Estimated by a model fitted to DFT

According to ML-r2SCAN+rVV10, Im$\bar{3}$m Mo(110) covered by Fm$\bar{3}$m HfN(100) has a work of separation of 3.7 J m-2.

According to ML-r2SCAN+rVV10, Fm-3m Ag(110) on Pbcn V2C(010) has a work of separation of 2.52 J m-2.